Estimates, from a fitted model

Columns: ML-estimated refractive index n; ML-estimated hardness [gigapascals]; ML-estimated band gap E_g [electron volts]; ML-estimated shear modulus [GPa]; ML-estimated linear thermal expansion coefficient [10⁻⁶/K]
Na₂ZnS₂O₁₄H₁₂ | 1.49 1.2 6.6 14.3 26
Cl₄H₁₂N₂NiO₂ | 1.63 1.0 4.1 11.6 26
VI₅ | 3.02 0.8 1.0 5.8 33
Sr3Ga2(OH)12 | 1.63 2.4 5.3 25.6 18
KHCO₂.₇S₀.₃ | 1.56 1.1 5.0 11.2 33
triclinic Al₂NiH₁₂C₂O₁₄ (P-1, #2) | 1.57 2.7 4.9 28.9 20
Li2SnC4O8 | 1.70 2.8 3.7 18.1 22
BeVSiO4(OH) | 1.78 11 2.8 69 7.2
Rb₂MnAgF₆ | 1.58 2.8 2.8 18.7 19
BaNa₂Pr₂SnF₁₄ | 1.47 2.2 6.9 25.1 19
SrGeF₆ | 1.43 2.4 8.6 20.4 22
Cs4H4Mo5S23Se2 | 2.42 1.1 1.9 8.1 27
Mn3SbBrSe4 | 3.03 1.4 1.6 15.7 15
BeGeAs2 | 3.42 9 1.4 55 6.2
Rb₃Na₂TbAs₄O₁₄ | 1.62 2.6 4.7 23.3 20
K₂MgH₁₂Se₂O₁₄ | 1.49 1.2 5.5 12.8 29
Cs₂Cd₂Se₃O₁₂ | 1.66 2.3 4.2 16.6 19
MgAs2Ge | 3.24 5.5 1.5 27.4 5.2
Al0.78Ga0.22N | 2.14 17 5.3 124 4.0
Li₆S₂BrO₈F | 1.51 1.9 7.5 23.1 26
triclinic Sr₂MgV₂(H₂O₅)₂ (P-1, #2) | 1.85 4.7 3.3 37.2 12
CuMoP2O8 | 1.98 6.6 1.9 34.4 10
BaSc₂F₈ | 1.55 2.9 8.4 34.1 15
Cd₀.₄₉Mg₀.₅₁Se | 2.28 1.2 2.8 15.6 4.3